Rh2CoGa9Ti2Y4 [P2/m] by ML-DFT (r2SCAN) -> plasma frequency 2.44 eV
Zn2PtTa4 [P6222] by ML-DFT (r2SCAN) -> plasma frequency 2.77 eV
SnGa4Ca [P-1] by ML-DFT (r2SCAN) -> plasma frequency 4.51 eV
NiFe4GaV7Hf [I4/mmm] by ML-DFT (r2SCAN) -> plasma frequency 2.67 eV